Calculated results with some random noise added

Q: What does approximate HSE give for Y on Ca's site next to interstitial F in CaF2 (Fm-3m) (remark: the host may rearrange around Y_Ca–F_i(-1))?
A: The charge-state transition level (−/0) referenced to the VBM is 8.58 eV.

Q: What does approximate HSE give for the H$_{\mathrm{i}}$–H$_{\mathrm{i}}$ complex in wurtzite zinc oxide?
A: The charge-state transition level (0/2+) under the CBM is 0.23 eV.

Q: What does approximate HSE give for the O$_{\mathrm{i}}$–Si$_{\mathrm{La}}$ complex in A-lanthanum oxide?
A: The pairing energy for (Si$_{\mathrm{La}}$–O$_{\mathrm{i}}$)$^{+}$ from Si$_{\mathrm{La}}^{+}$ + O$_{\mathrm{i}}^{0}$ (> 0 is attractive) is -0.09 eV.

Task: estimate the approximate HSE result for the Zn$_{\mathrm{Al}}$–C$_{\mathrm{N}}$ complex in wurtzite aluminum nitride.
Answer: charge-state transition level (−/0) referenced to the VBM 1.37 eV

Task: estimate the approximate r²SCAN result for palladium hopping between interstitial positions in zircon-type ZrSiO$_{4}$ (#141) (+2 charge state).
Answer: E$_{m}$ along [0 0 1] 1.25 eV

Task: estimate the approximate HSE result for the C$_{\mathrm{N}}$–Al$_{\mathrm{Si}}$ complex in β-silicon nitride.
Answer: charge-state transition level (−/0) referenced to the VBM 1.76 eV

Task: estimate the approximate HSE result for the V$_{\mathrm{W}}$–N$_{\mathrm{Se}}$ complex in 2H-tungsten diselenide (remark: N_Se–v_W(0) is lower with its parts further apart; at or just beyond a band edge in HSE06).
Answer: charge-state transition level (0/+) under the CBM 1.38 eV

Task: estimate the approximate HSE result for Cl on S's site next to Nb on W's site in 2H-WS2 (P63/mmc).
Answer: pairing energy for neutral pair from neutral constituents (> 0 is attractive) 1.97 eV

Q: What does approximate HSE give for the Hf$_{\mathrm{Si}}$–Hf$_{\mathrm{Si}}$ complex in α-quartz silica?
A: The pairing energy for (Hf$_{\mathrm{Si}}$–Hf$_{\mathrm{Si}}$)$^{-}$ from Hf$_{\mathrm{Si}}^{-}$ + Hf$_{\mathrm{Si}}^{0}$ (> 0 is attractive) is 0.54 eV.

Q: What does approximate r²SCAN give for Au migration by the vacancy mechanism in Pt (Fm-3m) (fcc, on Pt's site, paired with a vacancy of Pt)?
A: The 3D migration energy barrier E$_{m}$ is 0.93 eV.

Task: estimate the approximate HSE result for the O$_{\mathrm{i}}$–Si$_{\mathrm{Hf}}$ complex in m-hafnium oxide.
Answer: pairing energy for (Si$_{\mathrm{Hf}}$–O$_{\mathrm{i}}$)$^{+}$ from Si$_{\mathrm{Hf}}^{0}$ + O$_{\mathrm{i}}^{+}$ (> 0 is attractive) 1.1 eV

Task: estimate the approximate HSE result for the Si$_{\mathrm{Ge}}$–In$_{\mathrm{Ge}}$ complex in diamond-cubic germanium (#227).
Answer: pairing energy for neutral pair from neutral constituents (> 0 is attractive) -0.13 eV

Task: estimate the approximate r²SCAN result for palladium hopping between interstitial positions in bixbyite yttrium oxide (#206) (+2 charge state, unpaired electrons: 2) (remark: If the spin changes on the way, to 0 unpaired electrons, the barrier in r2SCAN could be as low as 1.27 eV; If the spin changes on the way, to 0 unpaired electrons, the barrier in HSE06 could be as low as 1.28 eV).
Answer: 3D migration energy barrier E$_{m}$ 1.55 eV

Q: What does approximate HSE give for the N$_{\mathrm{O}}$–F$_{\mathrm{O}}$ complex in rutile tin dioxide (#136)?
A: The pairing energy for (F$_{\mathrm{O}}$–N$_{\mathrm{O}}$)$^{+}$ from F$_{\mathrm{O}}^{+}$ + N$_{\mathrm{O}}^{0}$ (> 0 is attractive) is -0.1 eV.

Q: What does approximate HSE give for the C$_{\mathrm{Ga}}$–As$_{\mathrm{N}}$ complex in α-gallium nitride (remark: As_N–C_Ga(+1) can rearrange into a lower defect; As_N–C_Ga can rearrange into a lower defect)?
A: The charge-state transition level (+/3+) referenced to the VBM is 0.32 eV.

Q: What does approximate HSE give for N on P's site next to a vacancy of P in zinc-blende InP (F-43m)?
A: The charge-state transition level (+/3+) referenced to the VBM is 0.47 eV.

Task: estimate the approximate HSE result for the C$_{\mathrm{Si}}$–Bi$_{\mathrm{Si}}$ complex in diamond cubic silicon.
Answer: charge-state transition level (0/+) referenced to the VBM 0.76 eV

Task: estimate the approximate r²SCAN result for germanium hopping between interstitial positions in rhombohedral lanthanum aluminate (#167) (+4 charge state).
Answer: E$_{m}$ along [1 2 -1] 1.33 eV

Q: What does approximate HSE give for Hf on Zr's site next to interstitial H in monoclinic ZrO2 (P21/c)?
A: The pairing energy for (Hf$_{\mathrm{Zr}}$–H$_{\mathrm{i}}$)$^{-}$ from Hf$_{\mathrm{Zr}}^{0}$ + H$_{\mathrm{i}}^{-}$ (> 0 is attractive) is 0.2 eV.

Task: estimate the approximate HSE result for the V$_{\mathrm{N}}$–C$_{\mathrm{B}}$ complex in zinc-blende boron nitride (remark: C_B–v_N can rearrange into a lower defect; v_N can rearrange into a lower defect).
Answer: pairing energy for neutral pair from neutral constituents (> 0 is attractive) 3.85 eV

Task: estimate the approximate HSE result for the V$_{\mathrm{Si}}$–V$_{\mathrm{O}}$ complex in hafnon (hafnium silicate) (remark: v_O–v_Si can rearrange into a lower defect; v_Si(-4) may not be converged; v_Si can rearrange into a lower defect).
Answer: pairing energy for (V$_{\mathrm{O}}$–V$_{\mathrm{Si}}$)$^{3-}$ from V$_{\mathrm{O}}^{+}$ + V$_{\mathrm{Si}}^{4-}$ (> 0 is attractive) 3.43 eV

Task: estimate the approximate HSE result for the Mg$_{\mathrm{Sc}}$–Mg$_{\mathrm{Sc}}$ complex in C-type scandium oxide (remark: the host may rearrange around Mg_Sc–Mg_Sc(+1)).
Answer: charge-state transition level (0/+) referenced to the VBM 0.78 eV

Task: estimate the approximate HSE result for the H$_{\mathrm{i}}$–V$_{\mathrm{O}}$ complex in cuprite (cuprous oxide) (remark: the host may rearrange around H_i(-1)).
Answer: pairing energy for (V$_{\mathrm{O}}$–H$_{\mathrm{i}}$)$^{-}$ from V$_{\mathrm{O}}^{0}$ + H$_{\mathrm{i}}^{-}$ (> 0 is attractive) 0.49 eV

Q: What does approximate r²SCAN give for the nitrogen–vacancy pair moving on the carbon sublattice in 4H-silicon carbide (#186) (+2 charge state, unpaired electrons: 1)?
A: The migration barrier in the (0 0 1) plane is 4.34 eV.